A fitted model's guesses for real and hypothetical materials:

When a film of HoHg(110) on tetragonal BaTiO3(100) is calculated with ML-r2SCAN+rVV10 with HSE06 band edges (remark: this method failed a lab check; 4f levels left out), the barrier height ΦBn is 0.05 eV. When Pbam Ru5Si3(110) on Pbca ZnAs(010) is calculated with ML-r2SCAN+rVV10 with HSE06 band edges (remark: this method failed a lab check), the barrier height ΦBn is 0.77 eV. We ran ML-r2SCAN+rVV10 with HSE06 band edges on a film of HoTe(100) on tetragonal HfO2(001) (remark: this method failed a lab check; 4f levels left out) and found that its barrier height ΦBn is 0.93 eV. When a film of Pd(111) on AlPO4(10-10) is calculated with ML-r2SCAN+rVV10 with HSE06 band edges (remark: this method failed a lab check), the barrier height ΦBn is 1.77 eV. When a film of Zr(0001) on AlSb(110) is calculated with ML-r2SCAN+rVV10 with HSE06 band edges (remark: this method failed a lab check), the barrier height ΦBn is 0.83 eV. When a film of BaAg5(10-10) on Cs2SnCl6(110) is calculated with ML-r2SCAN+rVV10 with HSE06 band edges (remark: this method failed a lab check), the barrier height ΦBn is 0.18 eV. When a film of TiAl(001) on Ba2SnO4(001) is calculated with ML-r2SCAN+rVV10 with HSE06 band edges (remark: this method failed a lab check), the barrier height ΦBn is 0.22 eV. We ran ML-r2SCAN+rVV10 with HSE06 band edges on I4/mcm Mo2B(001) on I-42d CdSnAs2(100) (remark: this method failed a lab check) and found that its barrier height ΦBn is -0.19 eV. When a film of LiGa(110) on ferroelectric orthorhombic HfO2(210) is calculated with ML-r2SCAN+rVV10 with HSE06 band edges (remark: this method failed a lab check), the barrier height ΦBn is 1.78 eV. When P-3m1 Ta2C(10-10) on I4/mmm SnF4(001), fit 2 is calculated with ML-r2SCAN+rVV10 with HSE06 band edges (remark: this method failed a lab check), the barrier height ΦBn is 0.01 eV. When Fm-3m YSe(100) on Cmcm Sr2Ta2O7(010), fit 2 is calculated with ML-r2SCAN+rVV10 with HSE06 band edges (remark: this method failed a lab check), the barrier height ΦBn is -0.08 eV. We ran ML-r2SCAN+rVV10 with HSE06 band edges on a film of Nb2GaC(10-10) on RbLuO2(0001) (remark: this method failed a lab check) and found that its barrier height ΦBn is 4.40 eV.